- vanadium–gallium nitride (10-10) interface: ML-r²SCAN interface energy 0.3 J/m²
- LaNi3–β-Ga2O3 (100) interface: ML-r²SCAN interface energy -2.5 J/m²
- titanium silicon carbide–beryllium telluride (001) interface: ML-r²SCAN interface energy -0.7 J/m²
- CaAl2 on 6H-SiC(000-1): ML-r²SCAN interface energy 1.4 J/m²
- LaIr2–Ga2AsP (110) interface: ML-r²SCAN interface energy 0.2 J/m²
- VPd2–aluminum phosphide (110) interface: ML-r²SCAN interface energy 0.4 J/m²
- YGa–zinc telluride (001) interface: ML-r²SCAN interface energy -0.7 J/m²
- MgIr2–InAlAs2 (001) interface: ML-r²SCAN interface energy 0.6 J/m²